Machine-learning estimates, not calculations

Calculations on NaI(110) with a NbAu2(11-20) overlayer with ML-predicted r2SCAN+rVV10 (remark: this method failed a lab check: work of separation) yield a work of separation of 0.73 J/m^2.
Calculations on NbAs2(001) with a Nb2AlC(10-10) overlayer with ML-predicted r2SCAN+rVV10 yield a work of separation of 2.32 J/m^2.
With ML-predicted r2SCAN+rVV10, we obtain for C2/m TiO(20-1) on Fm-3m Pb(111) a work of separation of 1.33 J/m^2.
Calculations on MgB7(001) with a SnF3(111) overlayer with ML-predicted r2SCAN+rVV10 yield a work of separation of 1.72 J/m^2.
With ML-predicted r2SCAN+rVV10, we obtain for Hf2Si(001) with a NbO(100) overlayer a work of separation of 4.15 J/m^2.
With ML-predicted r2SCAN+rVV10, we obtain for Fd-3m MgSc2S4(100) on F-43m BN(110) a work of separation of 0.78 J/m^2.
With ML-predicted r2SCAN+rVV10, we obtain for SbI3(0001) with a NiMnSb(111) overlayer (remark: this method failed a lab check: work of separation) a work of separation of 1.03 J/m^2.
With ML-predicted r2SCAN+rVV10, we obtain for Ni(111) on LaGaO3(010) (orthorhombic perovskite structure) (remark: this method failed a lab check: a work of adhesion's change between two substrates) a work of separation of 2.22 J/m^2.
Calculations on Ag2GeS3(010) with an AuSn4(001) overlayer with ML-predicted r2SCAN+rVV10 (remark: this method failed a lab check: work of separation) yield a work of separation of 0.77 J/m^2.
Calculations on cubic La(100) with a CaTi2O4(010) overlayer with ML-predicted r2SCAN+rVV10 yield a work of separation of 2.13 J/m^2.
With ML-predicted r2SCAN+rVV10, we obtain for Cu2SiS3(010) with a Bi2Te3(0001) overlayer a work of separation of 0.26 J/m^2.
Calculations on CaTiO3(001) with a La2Hf2O7(110) overlayer with ML-predicted r2SCAN+rVV10 yield a work of separation of 0.93 J/m^2.
With ML-predicted r2SCAN+rVV10, we obtain for Rh(001)/Mo2N(100) (remark: this method has passed no lab check, and failed one on pairs that react) a work of separation of 4.34 J/m^2.
Calculations on MnAs(10-10) with a ZrSi2(001) overlayer with ML-predicted r2SCAN+rVV10 yield a work of separation of 1.55 J/m^2.
With ML-predicted r2SCAN+rVV10, we obtain for Rb2S3(110) with a Ni3Sn4(001) overlayer (remark: this method failed a lab check: work of separation) a work of separation of 0.6 J/m^2.
Calculations on Sr(001)/BaO(110) with ML-predicted r2SCAN+rVV10 (remark: this method failed a lab check: a work of adhesion's change between two substrates) yield a work of separation of 0.95 J/m^2.
With ML-predicted r2SCAN+rVV10, we obtain for ErNiSb(110) with a Be(0001) overlayer (remark: this method failed a lab check: work of separation) a work of separation of 2.25 J/m^2.
With ML-predicted r2SCAN+rVV10, we obtain for HoTe(100) with a Sb(0001) overlayer a work of separation of 0.63 J/m^2.
Calculations on La10Si8O3(10-10) with a Tc(0001) overlayer with ML-predicted r2SCAN+rVV10 yield a work of separation of 3.14 J/m^2.
With ML-predicted r2SCAN+rVV10, we obtain for Tl(0001)/ReB2(11−20) (remark: this method has passed no lab check, and failed one on pairs that react) a work of separation of 1.99 J/m^2.
With ML-predicted r2SCAN+rVV10, we obtain for TiTc(100) with a Hf2Si(101) overlayer a work of separation of 4.78 J/m^2.
With ML-predicted r2SCAN+rVV10, we obtain for F-43m ZnTe(111)A on R-3 BiI3(01-12) a work of separation of 0.76 J/m^2.
With ML-predicted r2SCAN+rVV10, we obtain for Ca3WO6(010) with a PdTe(10-10) overlayer (remark: this method failed a lab check: work of separation) a work of separation of 0.62 J/m^2.
Calculations on Sr(0001) with a FePt(001) overlayer with ML-predicted r2SCAN+rVV10 yield a work of separation of 2.56 J/m^2.
Calculations on LaMg2(111) with a Sc3InN(110) overlayer with ML-predicted r2SCAN+rVV10 yield a work of separation of 1.55 J/m^2.
Calculations on Co2B(110) with a WN(10-10) overlayer with ML-predicted r2SCAN+rVV10 yield a work of separation of 3.66 J/m^2.
With ML-predicted r2SCAN+rVV10, we obtain for P42/mmc PtS(101) on P-3m1 CaMg2N2(10-11) a work of separation of 1.28 J/m^2.
With ML-predicted r2SCAN+rVV10, we obtain for Fd-3m TiW(111) [bcc (111)] on Pm-3m PaIr3(110) a work of separation of 6.34 J/m^2.
Calculations on Sr(111)/SrMoO4(001) with ML-predicted r2SCAN+rVV10 (remark: this method failed a lab check: a work of adhesion's change between two substrates) yield a work of separation of 0.9 J/m^2.
Calculations on P63/mmc Ti(10-11) on R-3m PtTe(0001) with ML-predicted r2SCAN+rVV10 yield a work of separation of 2.48 J/m^2.
Calculations on HoN(100) with a ThNi2(0001) overlayer with ML-predicted r2SCAN+rVV10 (remark: this method failed a lab check: work of separation) yield a work of separation of 2.37 J/m^2.
With ML-predicted r2SCAN+rVV10, we obtain for Ru(0001)/MoN(10−11) (remark: this method has passed no lab check, and failed one on pairs that react) a work of separation of 4.05 J/m^2.